Estimates, from a fitted model

Columns: ML-estimated fundamental gap [eV]; ML-estimated shear modulus G [GPa]
Ni3HgO4 1.9, 48
Sr0.08Ca0.92TcO3 1.2, 90
Mg3Y0.04Sb1.94Te0.06 0.9, 16
Na2GeTeS2 2.2, 11
RuP2.16Si1.84 1.4, 100
PtSe 0.76, 27
I-42d TlAlS2 2.9, 15
KGa0.17Sb0.83Se2 1.5, 10